Surrogate-model predictions

film of bcc W(110) on cubic LuMg(111)
functional: ML-estimated r²SCAN+rVV10
work of separation: 3.2 J/m²

film of bcc Ta(100) on cubic Mo3Ga(100)
functional: ML-estimated r²SCAN+rVV10
work of separation: 4.9 J/m²

film of TiSi2(001) [Cmcm] on tetragonal BAsO4(100)
functional: ML-estimated r²SCAN+rVV10
remark: this method failed a lab check: work of separation
work of separation: 1.6 J/m²

film of orthorhombic CrB(021) on fcc Ni(100)
functional: ML-estimated r²SCAN+rVV10
work of separation: 6.1 J/m²

P-3m1 Ag2F(01-11) on I41/amd Mo2N(001)
functional: ML-estimated r²SCAN+rVV10
work of separation: 2.4 J/m²

Pm-3n Nb3Pt(110) on F-43m InAs(110)
functional: ML-estimated r²SCAN+rVV10
remark: this method failed a lab check: work of separation
work of separation: 2.8 J/m²

film of trigonal Ti2O(0001) on orthorhombic HfSi(110)
functional: ML-estimated r²SCAN+rVV10
work of separation: 3.5 J/m²

film of hcp Os(0001) on B2 YAg(111)
functional: ML-estimated r²SCAN+rVV10
work of separation: 3.4 J/m²

Mg(0001) bonded to polar orthorhombic hafnia-type HfO2(210)
functional: ML-estimated r²SCAN+rVV10
remark: this method failed a lab check: a work of adhesion's change between two substrates
work of separation: 1.2 J/m²

film of trigonal Ag2F(01-11) on hexagonal Ti(0001)
functional: ML-estimated r²SCAN+rVV10
work of separation: 4 J/m²

film of orthorhombic Cu3Sn(100) on antifluorite Li2O(111)
functional: ML-estimated r²SCAN+rVV10
remark: this method failed a lab check: work of separation
work of separation: 0.5 J/m²

P63/mmc Ti(0001) on R-3m RbHoSe2(10-14)
functional: ML-estimated r²SCAN+rVV10
remark: this method failed a lab check: work of separation
work of separation: 1.4 J/m²

film of cubic Ag2O(110) on cubic NaCl(110)
functional: ML-estimated r²SCAN+rVV10
work of separation: 0.8 J/m²

film of trigonal Sb2Te(0001) on CsCl-type HoHg(100)
functional: ML-estimated r²SCAN+rVV10
work of separation: 2.3 J/m²

film of fcc Pd(100) on hexagonal TaSi2(0001)
functional: ML-estimated r²SCAN+rVV10
work of separation: 4.7 J/m²

film of tetragonal NbP(101) on tetragonal Nb3Si2(111)
functional: ML-estimated r²SCAN+rVV10
work of separation: 4 J/m²

Fm-3m YSe(100) on P4/mbm V3B2(100)
functional: ML-estimated r²SCAN+rVV10
work of separation: 2.4 J/m²

film of cubic NaBr(100) on cubic Rb2Se(110)
functional: ML-estimated r²SCAN+rVV10
work of separation: 0.3 J/m²

I4/mcm CoSn2(101) on R3m NiS(11-20)
functional: ML-estimated r²SCAN+rVV10
work of separation: 1.3 J/m²

film of orthorhombic Ta5B6(010) on cubic YB6(110)
functional: ML-estimated r²SCAN+rVV10
work of separation: 3.8 J/m²

film of hexagonal MnSb(10-10) on orthorhombic GeSe(100)
functional: ML-estimated r²SCAN+rVV10
remark: this method failed a lab check: work of separation
work of separation: 0.4 J/m²

film of tetragonal Cr5B3(101) on cubic GaP(100)
functional: ML-estimated r²SCAN+rVV10
remark: this method failed a lab check: work of separation
work of separation: 3.7 J/m²

film of cubic MgAu(111) on cubic CdTe(111)A
functional: ML-estimated r²SCAN+rVV10
remark: this method failed a lab check: work of separation
work of separation: 1.1 J/m²

film of hexagonal TaSi2(0001) on hexagonal WN(10-12)
functional: ML-estimated r²SCAN+rVV10
work of separation: 4.4 J/m²